ML-HSE06 predicts that Cl on S's site in Ag2In2Se3S (C2) (remark: further charges may be stable) has a (+/0) level relative to the valence band maximum of 1.1 eV.
ML-HSE06 gives Al on Mg's site in MgCdSi2P4 (I-4) (remark: further charges may be stable) a (+/0) level relative to the valence band maximum of 2.1 eV.
ML-HSE06 predicts that a H interstitial (H_i) in Ba2P6O17 (P2_1, #4) (remark: further charges may be stable) has a (+/0) level relative to the valence band maximum of 4.4 eV.
ML-HSE06 gives I substituting for O (I_O) in ZnSe2O5 (Pbcn, #60) (remark: further charges may be stable) a (+/0) level relative to the valence band maximum of 2.4 eV.
ML-r2SCAN with HSE06 band edges predicts that Al substituting for Mg (Al_Mg) in magnesium germanide (Mg2Ge) (Fm-3m, #225) (remark: further charges may be stable) has a (+/0) level relative to the valence band maximum of 0.5 eV.
ML-r2SCAN+rVV10 with HSE06 band edges predicts that Cl substituting for O (Cl_O) in titanium tin oxide (TiSnO3) (P2_1/m, #11) (remark: further charges may be stable) has a (+/0) level relative to the valence band maximum of 2.0 eV.
ML-r2SCAN with HSE06 band edges predicts that a N interstitial (N_i) in lithium manganese nitride (Li14MnN5) (Cmcm, #63) (remark: further charges may be stable) has a (+/0) level relative to the valence band maximum of 0.6 eV.
ML-HSE06 gives Al substituting for Ti (Al_Ti) in barium titanium oxide (Ba3Ti2O7) (Fmm2, #42) (remark: further charges may be stable) a (+/0) level relative to the valence band maximum of 0.7 eV.
ML-r2SCAN with HSE06 band edges predicts that antisite O on the Dy sublattice (O_Dy) in DyScAsH2BrO6 (P2_1/m, #11) (remark: further charges may be stable; 4f levels left out) has a (+/0) level relative to the valence band maximum of 1.2 eV.
ML-r2SCAN with HSE06 band edges gives Mn substituting for Ca (Mn_Ca) in calcium beryllium oxide (CaBe2O3) (Imm2, #44) (remark: further charges may be stable) a (+/0) level relative to the valence band maximum of 1.9 eV.
ML-HSE06 predicts that Sr on K's site in KLaTe2 (R-3m) (remark: further charges may be stable) has a (+/0) level relative to the valence band maximum of 2.2 eV.
ML-r2SCAN with HSE06 band edges predicts that Zr on Sc's site in Ag2ScInO4 (P-3m1) (remark: further charges may be stable) has a (+/0) level relative to the valence band maximum of 2.1 eV.
ML-HSE06 predicts that Mo substituting for Ta (Mo_Ta) in B4Ta2O11 (P-1, #2) (remark: further charges may be stable) has a (+/0) level relative to the valence band maximum of 2.9 eV.
ML-r2SCAN with HSE06 band edges gives an O vacancy defect (Vac_O) in Sr3La5Se5NO8 (Cm, #8) (remark: further charges may be stable) a (+/0) level relative to the valence band maximum of 1.3 eV.
ML-HSE06 gives In substituting for Cd (In_Cd) in magnesium cadmium telluride (MgCd4Te5) (I-4m2, #119) (remark: further charges may be stable) a (+/0) level relative to the valence band maximum of 1.8 eV.
ML-HSE06 predicts that I substituting for S (I_S) in lithium samarium sulfide (LiSmS2) (R-3m, #166) (remark: further charges may be stable; 4f levels left out) has a (+/0) level relative to the valence band maximum of 2.7 eV.
ML-r2SCAN with HSE06 band edges gives Cl substituting for S (Cl_S) in Sr2P2S6 (P2_1/c, #14) (remark: further charges may be stable) a (+/0) level relative to the valence band maximum of 2.1 eV.
ML-r2SCAN with HSE06 band edges gives C substituting for N (C_N) in Si3N4 (Fd-3m, #227) (remark: further charges may be stable) a (+/0) level relative to the valence band maximum of 1.2 eV.
ML-HSE06 predicts that antisite As on the Sn sublattice (As_Sn) in cadmium tin arsenide (CdSnAs2) (I-42d, #122) (remark: further charges may be stable) has a (+/0) level relative to the valence band maximum of 0.4 eV.
ML-r2SCAN with HSE06 band edges gives N substituting for O (N_O) in strontium yttrium oxide (SrY2O4) (Fd-3m, #227) (remark: further charges may be stable) a (+/0) level relative to the valence band maximum of 1.4 eV.
ML-r2SCAN with HSE06 band edges predicts that F on O's site in (NO2)ClO4 (C2/c) (remark: further charges may be stable) has a (+/0) level relative to the valence band maximum of 1.4 eV.
ML-r2SCAN+rVV10 with HSE06 band edges predicts that Ru substituting for Mg (Ru_Mg) in cadmium magnesium selenide (CdMgSe2) (Pmn2_1, #31) (remark: further charges may be stable) has a (+/0) level relative to the valence band maximum of 1.0 eV.
ML-r2SCAN with HSE06 band edges gives Zn substituting for Y (Zn_Y) in YAM (Y4Al2O9) (remark: further charges may be stable) a (+/0) level relative to the valence band maximum of 1.1 eV.
ML-HSE06 gives N substituting for O (N_O) in bismuth tungsten oxide (Bi6WO12) (R-3, #148) (remark: further charges may be stable) a (+/0) level relative to the valence band maximum of 0.7 eV.
ML-r2SCAN with HSE06 band edges gives interstitial O in BaIn2O4 (Pnma) (remark: further charges may be stable) a (+/0) level relative to the valence band maximum of 0.9 eV.
ML-HSE06 gives an O vacancy defect (Vac_O) in barium hafnium oxide (Ba2Hf7O16) (R-3, #148) (remark: further charges may be stable) a (+/0) level relative to the valence band maximum of 4.1 eV.
ML-r2SCAN with HSE06 band edges gives N substituting for O (N_O) in magnesium zinc oxide (MgZn2O3) (Immm, #71) (remark: further charges may be stable) a (+/0) level relative to the valence band maximum of 0.8 eV.
ML-HSE06 predicts that Cl on S's site in Hg3ZnS4 (P-43m) (remark: further charges may be stable) has a (+/0) level relative to the valence band maximum of 1.0 eV.
ML-r2SCAN with HSE06 band edges predicts that Ho substituting for Ca (Ho_Ca) in baghdadite (Ca3ZrSi2O9) (remark: further charges may be stable; 4f levels left out) has a (+/0) level relative to the valence band maximum of 5.4 eV.
ML-r2SCAN with HSE06 band edges predicts that Zr substituting for Sc (Zr_Sc) in calcium scandium sulfide (CaSc2S4) (Pnma, #62) (remark: further charges may be stable) has a (+/0) level relative to the valence band maximum of 2.0 eV.
ML-r2SCAN with HSE06 band edges predicts that Zn substituting for Mg (Zn_Mg) in magnesium hafnium oxide (Mg2HfO4) (C2/m, #12) (remark: further charges may be stable) has a (+/0) level relative to the valence band maximum of 0.9 eV.
ML-r2SCAN with HSE06 band edges predicts that W on Nb's site in Li4Ta3NbO12 (R3) (remark: further charges may be stable) has a (+/0) level relative to the valence band maximum of 4.2 eV.